Surrogate-model predictions

* hexagonal SrPd₅ (11-21)/MAX-phase Zr₂InN (0001): ML-estimated r2SCAN+rVV10 work of separation W_sep 4.14 J/m²
* TiAl (101) on top of Nb₂C (01−12): ML-estimated r2SCAN+rVV10 (remark: this method has passed no lab check, and failed one on pairs that react) work of separation W_sep 3.31 J/m²
* hexagonal SrCuAs (10-10)/skutterudite IrAs₃ (100): ML-estimated r2SCAN+rVV10 work of separation W_sep 1.29 J/m²
* tetragonal CoPt (001)/B2 ThTe (110): ML-estimated r2SCAN+rVV10 work of separation W_sep 3.57 J/m²
* cubic LaZn (110)/half-Heusler TmNiSb (110): ML-estimated r2SCAN+rVV10 (remark: this method failed a lab check: work of separation) work of separation W_sep 2.05 J/m²
* cubic LaPb₃ (100)/orthorhombic CaTi₂O₄ (001): ML-estimated r2SCAN+rVV10 work of separation W_sep 1.2 J/m²
* cubic ZnSe (110)/trigonal SrMg₂Bi₂ (0001): ML-estimated r2SCAN+rVV10 work of separation W_sep 0.63 J/m²
* face-centered cubic Au (111)/cubic PtSn₂ (110): ML-estimated r2SCAN+rVV10 work of separation W_sep 1.75 J/m²
* hexagonal BaAgP (10-12)/rhombohedral RbYS₂ (10-14): ML-estimated r2SCAN+rVV10 work of separation W_sep 0.68 J/m²
* P63/mmc MoSe2(0001) on Fm-3m CsF(100): ML-estimated r2SCAN+rVV10 work of separation W_sep 0.24 J/m²
* MgCu2-type ScNi₂ (111)/cubic ScPt₃ (111): ML-estimated r2SCAN+rVV10 work of separation W_sep 4.14 J/m²
* Fm-3m Ca(111) on Pm-3m HfRu(111): ML-estimated r2SCAN+rVV10 work of separation W_sep 2.6 J/m²